Surrogate-model predictions

{"formula": "RuGa2 (001)/RbNdS2 (10-14) junction", "xc": "ML-estimated r2SCAN+rVV10", "interface separation energy [J m⁻²]": 0.9}
{"formula": "film of Ir (001) on Ti-terminated Ti5Si3 (0001)", "xc": "ML-estimated r2SCAN+rVV10", "remark": "this method has passed no lab check, and failed one on pairs that react", "work of interfacial separation per unit area [J m⁻²]": 5.4}
{"formula": "Pd (100)/SiO2 (001) [I-42d] junction", "xc": "ML-estimated r2SCAN+rVV10", "remark": "this method failed a lab check: work of separation", "interface separation energy [J m⁻²]": 1.7}
{"formula": "tetragonal YSi2 (001)/MnTe (10-10) junction", "xc": "ML-estimated r2SCAN+rVV10", "remark": "this method failed a lab check: work of separation", "interface separation energy [J m⁻²]": 0.8}
{"formula": "ZrN (100)/KrF2 (112) junction", "xc": "ML-estimated r2SCAN+rVV10", "remark": "this method failed a lab check: work of separation", "interface separation energy [J m⁻²]": 5.3}
{"formula": "Pmn21 TaIrTe4(001) on Cmcm YGe3(010)", "xc": "ML-estimated r2SCAN+rVV10", "interface separation energy [J m⁻²]": 1.4}
{"formula": "BAs (110)/ScF3 (110) junction", "xc": "ML-estimated r2SCAN+rVV10", "interface separation energy [J m⁻²]": 0.8}
{"formula": "film of Y (0001) on GaN (10−10)", "xc": "ML-estimated r2SCAN+rVV10", "remark": "this method failed its lab check", "work of interfacial separation per unit area [J m⁻²]": 2.9}
{"formula": "Pd2Ge (10-10)/SiC (100) [F-43m] junction", "xc": "ML-estimated r2SCAN+rVV10", "remark": "this method failed a lab check: work of separation", "interface separation energy [J m⁻²]": 4.2}
{"formula": "Nb5Si3 (110)/SrTl (111) junction", "xc": "ML-estimated r2SCAN+rVV10", "interface separation energy [J m⁻²]": 2.1}
{"formula": "AlGaN2 (010) [wurtzite (10-10)]/GdAlO3 (110) junction", "xc": "ML-estimated r2SCAN+rVV10", "interface separation energy [J m⁻²]": 2.2}
{"formula": "Fm-3m Co2MnSn(100) on P42/mnm V8N(110)", "xc": "ML-estimated r2SCAN+rVV10", "interface separation energy [J m⁻²]": 4.9}
{"formula": "CaAg (010)/V3Sn (100) junction", "xc": "ML-estimated r2SCAN+rVV10", "interface separation energy [J m⁻²]": 2}
{"formula": "MgB2 (10-11)/NbIr3 (100) junction", "xc": "ML-estimated r2SCAN+rVV10", "interface separation energy [J m⁻²]": 4.2}
{"formula": "I41/amd Mo2N(001) on Fm-3m VN(100)", "xc": "ML-estimated r2SCAN+rVV10", "interface separation energy [J m⁻²]": 3.7}
{"formula": "Zr2Se (010)/Ag3PS4 (010) junction", "xc": "ML-estimated r2SCAN+rVV10", "remark": "this method failed a lab check: work of separation", "interface separation energy [J m⁻²]": 2.7}
{"formula": "PtSi (100)/MgGeP2 (001) junction", "xc": "ML-estimated r2SCAN+rVV10", "remark": "this method failed a lab check: work of separation", "interface separation energy [J m⁻²]": 2.1}
{"formula": "P6/mmm ThIr5(10-10) on P63/mmc NiSb(0001)", "xc": "ML-estimated r2SCAN+rVV10", "interface separation energy [J m⁻²]": 3.7}
{"formula": "SrCaGe (100)/BaTe2 (100) junction", "xc": "ML-estimated r2SCAN+rVV10", "interface separation energy [J m⁻²]": 1.4}
{"formula": "P3121 IrGe4(0001) on P63/mmc Nb2GaC(0001)", "xc": "ML-estimated r2SCAN+rVV10", "interface separation energy [J m⁻²]": 4.2}
{"formula": "film of Ce (001) on Ta2O5 (100)", "xc": "ML-estimated r2SCAN+rVV10", "remark": "this method failed a lab check: a work of adhesion's change between two substrates", "work of interfacial separation per unit area [J m⁻²]": 1.9}
{"formula": "LaYO3 (100)/BaBiO3 (111) junction", "xc": "ML-estimated r2SCAN+rVV10", "interface separation energy [J m⁻²]": 1.6}
{"formula": "Pm-3m TbHg(110) on P-4m2 Si3Ge(110) [diamond structure (100)]", "xc": "ML-estimated r2SCAN+rVV10", "remark": "this method failed a lab check: work of separation", "interface separation energy [J m⁻²]": 2.3}
{"formula": "Sn (101)/TaAs2 (20-1) junction", "xc": "ML-estimated r2SCAN+rVV10", "interface separation energy [J m⁻²]": 1.4}